Learned estimates of DFT results for materials that may not exist.

ML-r2SCAN predicts that Sr₂InTaO₆ in P2₁/c, no. 14 has an electronic permittivity of 4.09.
ML-r2SCAN+rVV10 predicts that Sc₃InN(100) [Pm3̄m] on a CaSc₂O₄(001) [Pnma] substrate (remark: this method failed a lab check) has a work of separation of 1.76 J/m².
ML-r2SCAN predicts that As and Y on each other's sites in Y3AsO7 in C2221 (charge: 0) has an energy to exchange two nearby atoms of 2.89 eV.
ML-r2SCAN+rVV10 gives Ag(110)/SnSe₂ monolayer a unrelaxed work of separation of 1.09 J/m².
ML-r2SCAN+rVV10 with HSE06 band edges predicts that C2/m MgV2O6(001) on Fd-3m Ge(111), fit 3 has a valence offset (film less substrate) of -3.29 eV.
ML-r2SCAN gives Mn₂GaSi in P312, no. 149 a shear modulus of 76 GPa.
ML-r2SCAN+rVV10 with HSE06 band edges predicts that Nb(110) on top of Li-ended γ-LiAlO2-structured LiAlO₂(101) has an electron barrier of 1.65 eV.
ML-r2SCAN predicts that Sr₃Sb on top of HfSiO₄, interfacial oxygen 2 nm⁻² (remark: a learned potential made the glass; this method failed a lab check) has an effective work function of 3.63 eV.
ML-PBEsol predicts that Zn2Cu2SiRh in P-3m1 has a formation energy of -0.23 eV/atom.
ML-PBEsol gives Ta₄CuSi in I422, no. 97 a bulk modulus of 226 GPa.
ML-r2SCAN gives the (103) surface of SrLu2Ni4Ag in P4/mmm a work function of 3.14 eV.
ML-r2SCAN gives In₃AsTe₃ in Pmm2, no. 25 (temperature: 300 K) an isotopically pure lattice thermal conductivity of 2.39 W/(m K).